Machine-learning estimates, not calculations

We ran ML-estimated HSE06 on As on O's site next to P on O's site in cubic Y2O3 in Ia-3 and found that its binding energy (isolated defects minus complex) for (As_O-P_O)^4+ from As_O^+ + P_O^3+ is 2.78 eV.
When interstitial O complexed with a N interstitial defect (O_i–N_i) in α-quartz silica in P3221 is calculated with estimated HSE06, the binding energy (isolated defects minus complex) for neutral pair from neutral constituents is 2.68 eV.
When an O monovacancy complexed with an O-on-N antisite (VO–ON) in sinoite (disilicon dinitride oxide) is calculated with ML-HSE06, the binding energy (isolated defects minus complex) for Fermi energy at the valence band edge is -1.28 eV.
When Sr on B's site next to a vacancy of B in BN in F-43m is calculated with ML-predicted HSE06, the binding energy (isolated defects minus complex) for (Sr_B-V_B)^0 from Sr_B^0 + V_B^0 is 3.61 eV.
When a Ni interstitial defect complexed with N substituting for O (Ni_i–N_O) in tetragonal rutile tin dioxide is calculated with ML-estimated HSE06, the binding energy (isolated defects minus complex) for (N_O-Ni_i)^2+ from N_O^0 + Ni_i^2+ is 0.47 eV.
We ran ML-estimated HSE06 on Ca substituting for Ga complexed with Ba substituting for Ga (CaGa–BaGa) in beta-gallium oxide and found that its binding energy (isolated defects minus complex) for neutral pair from neutral constituents is 1.05 eV.
When diffusion of Ti-site Au via Ti vacancies in titanium disilicide (TiSi2) in Fddd (C54) is calculated with estimated r2SCAN, the migration barrier is 4.44 eV.
We ran ML-HSE06 on In on Zn's site next to interstitial Cr in wurtzite ZnO in P63mc (remark: shallow levels aren't counted) and found that its (2+/+) thermodynamic transition level above the valence band edge is 1.73 eV.
When Sn on Al's site next to interstitial K in wurtzite AlN in P63mc is calculated with ML-predicted HSE06, the binding energy (isolated defects minus complex) for (Sn_Al-K_i)^2+ from Sn_Al^+ + K_i^+ is -0.49 eV.
We ran ML-predicted HSE06 on Mg on Mo's site next to Se on S's site in 2H-MoS2 in P63/mmc (remark: shallow levels aren't counted) and found that its (0/-) thermodynamic transition level above the valence band edge is 0.37 eV.
When P on O's site next to Ta on Hf's site in monoclinic HfO2 in P21/c is calculated with ML-predicted HSE06, the binding energy (isolated defects minus complex) for (P_O-Ta_Hf)^8+ from P_O^7+ + Ta_Hf^+ is -1.36 eV.
We ran ML-estimated HSE06 on Sr substituting for Mg complexed with Se substituting for O (SrMg–SeO) in magnesium oxide (MgO) in Fm-3m and found that its binding energy (isolated defects minus complex) for neutral pair from neutral constituents is 0.05 eV.
We ran surrogate r2SCAN on diffusion of Al-site Nb via Al vacancies in alumina (Al2O3) in C2/m (θ-phase, singly negative) and found that its migration barrier is 2.82 eV.
When diffusion of Se-site C via Se vacancies in zinc selenide (ZnSe) in F-43m (zinc-blende, net charge 0) is calculated with estimated HSE06, the migration barrier is 2.04 eV.
When a Fe interstitial defect complexed with Hf substituting for Zr (Fe_i–Hf_Zr) in monoclinic zirconia in P21/c is calculated with estimated HSE06, the binding energy (isolated defects minus complex) for Fermi energy at the conduction band edge is 0.14 eV.
When Na on Zr's site next to a vacancy of Zr in ZrSiO4 in I41/amd is calculated with estimated HSE06, the binding energy (isolated defects minus complex) for (Na_Zr-V_Zr)^5- from Na_Zr^3- + V_Zr^2- is -0.88 eV.
When Ga substituting for C complexed with F substituting for Si (GaC–FSi) in 4H-silicon carbide is calculated with surrogate HSE06 (remark: shallow levels aren't counted), the (2+/+) thermodynamic transition level above the valence band edge is 0.83 eV.
We ran surrogate r2SCAN on migration of the Cu interstitial in titanium dioxide (TiO2) in P42/mnm (rutile, triply positive) and found that its migration barrier is 0.47 eV.
When diffusion of Si-site Bi via Si vacancies in silicon (Si) in Fd-3m (diamond-cubic, doubly negative) is calculated with ML-predicted r2SCAN, the migration barrier is 1.82 eV.
We ran surrogate HSE06 on Mn migration by the interstitial mechanism in SnO in P4/nmm (tetragonal, charge +3) and found that its migration barrier is 0.73 eV.
We ran estimated HSE06 on an O interstitial defect complexed with Ta substituting for Ga (O_i–Ta_Ga) in alpha-gallium nitride (remark: shallow levels aren't counted) and found that its (2+/0) thermodynamic transition level below the conduction band edge is 1.57 eV.
We ran ML-predicted r2SCAN on Cr migration by the interstitial mechanism in BeO in P63mc (wurtzite, charge +3) and found that its migration barrier is 2.26 eV.
When Si on In's site next to Ta on In's site in bixbyite In2O3 in Ia-3 is calculated with ML-estimated HSE06, the binding energy (isolated defects minus complex) for Fermi level at the host's own trapped hole's level is -0.09 eV.
When Y substituting for Ga complexed with C substituting for Ga (YGa–CGa) in zinc blende gallium arsenide in F-43m is calculated with ML-predicted HSE06, the binding energy (isolated defects minus complex) for (C_Ga-Y_Ga)^- from C_Ga^- + Y_Ga^0 is 0.5 eV.
When Re substituting for In complexed with Mg substituting for Ga (ReIn–MgGa) in IGZO (InGaZnO4) in P2/m (ordered alloy structure) is calculated with surrogate HSE06, the binding energy (isolated defects minus complex) for Fermi energy at mid-gap is 0.95 eV.
When a C interstitial defect complexed with Hf substituting for Ce (C_i–Hf_Ce) in ceria (CeO2) is calculated with ML-HSE06, the binding energy (isolated defects minus complex) for (Hf_Ce-C_i)^2- from Hf_Ce^0 + C_i^2- is 0.71 eV.
We ran estimated HSE06 on a W monovacancy complexed with Sr substituting for W (VW–SrW) in 2H-tungsten diselenide (remark: shallow levels aren't counted) and found that its (2-/3-) thermodynamic transition level above the valence band edge is 1.39 eV.
When migration of the Ge interstitial in gallium phosphide (GaP) in F-43m (zinc-blende, doubly positive) is calculated with surrogate r2SCAN, the migration barrier is 1.39 eV.
When a Ge monovacancy complexed with Sr substituting for Ge (VGe–SrGe) in alpha-quartz germanium dioxide in P3121 is calculated with ML-predicted HSE06, the binding energy (isolated defects minus complex) for (Sr_Ge-V_Ge)^4- from Sr_Ge^2- + V_Ge^2- is 0.02 eV.
We ran ML-predicted HSE06 on C substituting for N complexed with As substituting for Si (CN–AsSi) in β-silicon nitride and found that its binding energy (isolated defects minus complex) for Fermi energy at the valence band edge is -0.26 eV.
When migration of the Sr interstitial in zinc sulfide (ZnS) in F-43m (zinc-blende, doubly positive) is calculated with ML-estimated r2SCAN, the migration barrier is 1.13 eV.
When Sn substituting for La complexed with N substituting for O (SnLa–NO) in A-lanthanum oxide is calculated with surrogate HSE06, the binding energy (isolated defects minus complex) for Fermi energy at the conduction band edge is -0.1 eV.